Predictions of a model fitted to DFT for known or invented materials (not first-principles results)

When Na<sub>3</sub>Ca<sub>2</sub>Lu<sub>3</sub>Cu<sub>2</sub>Se<sub>10</sub> in Ccc2, orthorhombic is calculated with ML-r2SCAN+rVV10, the formation energy is -1.60 eV/atom.
When amorphous Zr49Si36Mg15 oxynitride with 26% N is calculated with ML-r2SCAN with HSE06's shift (remark: a learned potential made the glass; this method failed a lab check), the estimated Tauc gap is 3.93 eV.